Source of all values: a machine-learned model estimating the named method's output, not calculations or measurements. Some random noise has been added.

What does ML-estimated HSE06 give for the complex binding energy (sum of the two neutral formation energies minus that of the neutral pair) of the Co interstitial in the first coordination shell of the N-on-O substitution in hexagonal La2O3? 3.7 eV.
ML-estimated HSE06 | an empty Si lattice site next to the Zr_Ge substitutional defect in SiGe (F-43m) | pair binding energy (neutral charge states, negative if unbound) | about 3.2 eV
Evaluating the pair binding energy for a substitutional N atom and the Ag interstitial on neighbouring sites in silicon (remark: all defects neutral) with ML-estimated HSE06 gives 1.6 eV.
Property: interfacial work of separation (both surfaces relaxed, impurity retained by the one that binds it more strongly); system: W(110) on B-ended W2B(001) (CuAl2 structure) with S at 4.9 atoms per nm² trapped beneath the film (remark: this method has passed no lab check, and failed one on pairs that react); ML-estimated r2SCAN+rVV10 value: about 1.1 J/m2.
In the ML-estimated r2SCAN+rVV10 description of an interface holding H at a coverage of 1.75 ML between Ga(010) and 4H-type SiC(11-20) (remark: this method failed its lab check), the work of separation (relaxed separated slabs minus the joined interface, per unit area, with the impurity on its preferred side) is 1.0 J/m².
The short answer is that the ML-estimated r2SCAN relaxed work of adhesion for the W(110)/TaN(110) (rock salt structure) boundary decorated with Mn at a dose of 1.3e15 cm^-2 (remark: not checked against measurements) is about 4.7 J/m².
According to ML-estimated r2SCAN, the segregation energy per dopant atom for VGe2 (CrSi2 type) on Ge(110) with Sb at a site normally held by Ge at the interface (remark: an idealized interface) equals -1.25 eV.
The value we adopt for the ML-estimated r2SCAN segregation energy (negative when the best interface site is more stable than a site inside the semiconductor) of the PtSn4 (relaxed from COD 1522862)/SiGe(110) heterointerface hosting one Sn atom in place of a host Si atom (remark: an idealized interface) is -0.83 eV.
With the ML-estimated HSE06 functional, the pairing energy (isolated neutral defects minus neutral pair, positive if bound) for P on the Sr sublattice as a nearest neighbour of substitutional Li on the Ti site in tetragonal SrTiO3 works out to 4.3 eV.
Within ML-estimated HSE06, the pairwise binding energy for the 1NN complex of Mo on the Sn sublattice with a single Li interstitial in litharge-type SnO (remark: all defects neutral) comes to 1.2 eV.
Property: interface segregation energy; system: one Pd atom in an interstitial position at the Si(111) face beneath a layer of Rh (remark: an idealized interface); ML-estimated r2SCAN value: about -1.44 eV.
Checked the ML-estimated HSE06 pairing energy (isolated neutral defects minus neutral pair, positive if bound) for the nearest-neighbour pair of the Sc-on-Si substitution and Sc occupying one Si site in Si and got about 2.7 eV.
With the ML-estimated HSE06 functional, the neutral binding energy (referenced to the two isolated neutral defects, positive if pairing is favoured) for one Pd atom in place of a host Si atom adjacent to the W-on-Si substitution in SiGe, ordered as zinc blende (the real alloy is random) works out to 0.2 eV.
Property: segregation energy (final minus initial energy as the dopant leaves the semiconductor interior for the best interface site); system: one Hf atom in an interstitial position at the interface of Si(001) with an overlayer of amorphous Sc0.8Y0.2O1.5 (remark: an idealized interface; a learned potential made the glass); ML-estimated r2SCAN value: about -2.60 eV.
For a system consisting of an extra W atom between lattice sites at an interface site in the Ta2Si/Si(001) stack (remark: an idealized interface), the ML-estimated r2SCAN dopant segregation energy (best interface site relative to the semiconductor interior, negative if the interface is preferred) is -2.7 eV.
